Learned estimates of DFT results for possibly hypothetical materials (not simulated directly).

crystal & space group & method & direct absorption coefficient at 589 nm [per μm] \\
\hline
Rb2Cs3TlBr6 & C2/m & ML-r2SCAN+rVV10 shifted to the HSE06 gap & 0.0 \\
Cs₃CeSc₂S₆ & C2/m, no. 12 & ML-r2SCAN shifted to the HSE06 gap & 0.0 \\
AuAl₃₁O₄₈ & R3, no. 146 & ML-r2SCAN shifted to the HSE06 gap & 0.0 \\
Li₃RhH₆ & Pnma, no. 62 & ML-r2SCAN shifted to the HSE06 gap & 0.0 \\
KO₂ & I4̄2d, no. 122 & ML-r2SCAN+rVV10 shifted to the HSE06 gap & 0.0 \\
AuIn₅S₈ & P4̄2m, no. 111 & ML-r2SCAN+rVV10 shifted to the HSE06 gap & 4.3 \\
CsCr₅O₈ & C2/m, no. 12 & ML-r2SCAN+U shifted to the HSE06 gap & 0.0 \\
C₁₀H₄O₄Pb & P1̄, no. 2 & ML-r2SCAN+rVV10 shifted to the HSE06 gap & 0.0 \\
Sr₂RuSiO₆ & R3̄m, no. 166 & ML-r2SCAN shifted to the HSE06 gap & 8.8 \\
MgB₂O₄ & P4₁22, no. 91 & ML-r2SCAN shifted to the HSE06 gap & 0.0 \\
Ca₃MoN₄ & Pmn2₁, no. 31 & ML-r2SCAN shifted to the HSE06 gap & 0.0 \\
Y3Ga3Al2O12 & Ia-3d & ML-r2SCAN shifted to the HSE06 gap & 0.0 \\